Estimated by a model fitted to DFT

At the ML-predicted r2SCAN level, Cl interstitial with charge +3 in Y2O3 (bixbyite) shows an energy barrier for diffusion (excluding formation) of 1.96 eV.
At the ML-estimated r2SCAN level, Sn_int [0] in MgO [Fm-3m] (rock-salt) shows an activation energy for migration of 0.63 eV.
According to ML-estimated HSE06, Ge(i) in charge state 0 in bixbyite Sc2O3 has an energy barrier for diffusion (excluding formation) of 1.01 eV.
According to ML-r2SCAN, interstitial H diffusion in GeO2 [P3121] (α-quartz, charge -1) has a migration barrier of 0.6 eV.
At the ML-predicted r2SCAN level, vanadium migration by the interstitial mechanism in ZrO2 [P42/nmc] (tetragonal, charge +2) shows a migration barrier of 2.62 eV.
According to ML-predicted r2SCAN, interstitial Pd, q = 0 in rhombohedral LaAlO3 has a migration enthalpy of 1.06 eV.
According to estimated HSE06, the +3 state of W(i) in Al2O3 [R-3c] (corundum) has a migration barrier of 3.54 eV.
At the surrogate r2SCAN level, Y hopping via vacancies in CoSi2 [Fm-3m] (fluorite-type, on Co's site, paired with a vacancy of Co) shows an energy barrier for diffusion (excluding formation) of 2.77 eV.
At the ML-predicted r2SCAN level, the Fe_Si-V_Si pair carrying total charge 0 in SiC (4H) shows a migration barrier of 4.67 eV.
At the surrogate r2SCAN level, K migration by the vacancy mechanism in C [Fd-3m] (diamond-cubic, on C's site, paired with a vacancy of C, charge -1) shows a hopping barrier for long-range diffusion of 8.2 eV.
At the ML-HSE06 level, the +3 state of Br(i) in HfSiO4 (zircon-type) shows an energy barrier for diffusion (excluding formation) of 1.33 eV.
At the estimated r2SCAN level, Ru on the C site paired with a C vacancy in rock-salt TiC shows a migration barrier of 4.65 eV.